We used a machine-learned model to estimate what the named method would give for every value below; these are not calculations or measurements. Some random noise has been added.

The entry for the As2V complex in silicon with an interstitial Pt atom attached records the ML-HSE06 attachment energy (one extra neutral interstitial joining a neutral cluster, positive if bound) as about 3.5 eV.
With the ML-HSE06 functional, the pair stabilization energy (energy saved by combining two neutral defects into a neutral complex) for interstitial Cr as a nearest neighbour of the F interstitial in SiGe, ordered as zinc blende (the real alloy is random) works out to 1.0 eV.
We consider SiGe containing a single Si vacancy and S occupying one Ge site as nearest neighbours, for which the ML-HSE06 pair stabilization energy (energy saved by combining two neutral defects into a neutral complex) is about 2.3 eV.
Q: What is the ML-HSE06 binding energy (neutral pair relative to its separate neutral parts, positive if bound) for a pair of adjacent defects in germanium comprising C occupying one Ge site and an extra Zr atom between lattice sites? A: 1.1 eV.
The pair binding energy for C at an interstitial site with Al on the Si sublattice as its nearest neighbour in SiGe (remark: all defects neutral), according to ML-HSE06, is 0.9 eV.
Question: For substitutional Mg and one Cl atom in an interstitial position side by side in germanium (remark: all defects neutral), what is the defect-pair binding energy in ML-HSE06? Answer: 1.5 eV.
The entry for a dopant-vacancy complex of composition ZnAl2V in silicon records the ML-HSE06 vacancy-dopant cluster binding energy (amount by which the neutral cluster lies below all its isolated neutral parts) as about 4.3 eV.
Evaluating the defect-defect binding energy for the Co_i defect and a single Sr atom replacing Si on neighbouring sites in Si (Fd-3m) (remark: all defects neutral) with ML-HSE06 gives 2.16 eV.
Here the binding energy (energy released when two neutral defects form a neutral pair) for the Au-on-Ge substitution paired with one Ti atom in place of a host Ge atom at nearest-neighbour distance in germanium is given by ML-HSE06 as 0.6 eV.
We report the ML-HSE06 association energy (energy released on pairing, with all species neutral) for interstitial N adjacent to the Fe-on-Si substitution in Si as about 1.4 eV.
Checked the ML-HSE06 sequential binding energy (energy with which the preformed neutral cluster holds one further neutral interstitial) for the defect in Ge made by adding a single N interstitial to a vacancy whose nearest neighbours include one Sb and got about 3.1 eV.
Question: For the Bi_Si substitutional defect immediately neighbouring Cr occupying one Si site in SiGe, ordered as zinc blende (the real alloy is random), what is the pair dissociation energy (energy needed to split the neutral pair into isolated neutral defects) in ML-HSE06? Answer: about 1.24 eV.
Based on ML-HSE06, the pair binding energy for SiGe, ordered as zinc blende (the real alloy is random) with Pt on the Ge sublattice sitting right next to an interstitial Pt atom (remark: all defects neutral) is estimated at 1.3 eV.
Within ML-HSE06, the pairing energy (isolated neutral defects minus neutral pair, positive if bound) for the 1NN complex of Al at an interstitial site with the B-on-Si substitution in silicon comes to 1.74 eV.
Property: pair binding energy (energy of the isolated neutral defects minus that of the neutral pair); system: the nearest-neighbour pair of interstitial Pt and one Co atom in place of a host Ge atom in SiGe, ordered as zinc blende (the real alloy is random); ML-HSE06 value: 1.49 eV.
For the interstitial trapping energy (energy before capture minus energy after, neutral charge states throughout) for Pt at an interstitial site held at the Zn4V cluster in Si (Fd-3m), the ML-HSE06 value is about 2.17 eV.
Question: For substitutional Cd on the Si site immediately neighbouring substitutional Ta on the Si site in Si (Fd-3m), what is the neutral-pair binding energy (positive when the pair is more stable than its separate neutral parts) in ML-HSE06? Answer: 1.5 eV.
For the binding energy of the added interstitial for the complex formed when one F atom in an interstitial position joins the vacancy-centred SV cluster in Ge (remark: all defects neutral), the ML-HSE06 value is 2.1 eV.
